Neither calculated nor measured, every value below is a machine-learned model's estimate of what the named method would find. Some random noise has been added.

For a complex of Ru substituting for Si and the Pt_Si substitutional defect at nearest-neighbour separation in SiGe (F-43m) (remark: all defects neutral), ML-HSE06 gives the pairwise binding energy as about 0.5 eV.
Question: For the Mo_i defect adjacent to substitutional Al in germanium (remark: all defects neutral), what is the defect-pair binding energy in ML-HSE06? Answer: about 1.0 eV.
The ML-HSE06 value of the association energy (energy released on pairing, with all species neutral) for Si containing substitutional Te and an interstitial W atom as nearest neighbours is 0.3 eV.
[ML-HSE06] The trap binding energy (last interstitial only, all species neutral, positive if trapped) for an extra Nb atom between lattice sites trapped by the vacancy-centred AlV cluster in germanium is about 2.4 eV.
Going by ML-HSE06, the binding energy for the Zr-on-Si substitution as a nearest neighbour of Ba on the Si sublattice in SiGe, ordered as zinc blende (the real alloy is random) (remark: all defects neutral) should be 1.0 eV.
